Approximate values from a learned model for possibly hypothetical materials (not calculations):

- amorphous Si55Ge29Al11Sn5 oxide: ML-r²SCAN (remark: a learned potential made the glass) static dielectric constant 4.89
- amorphous C56Ta36H8 at 2.712 g/cm³: ML-r²SCAN (remark: a learned potential made the glass) static dielectric constant 15.7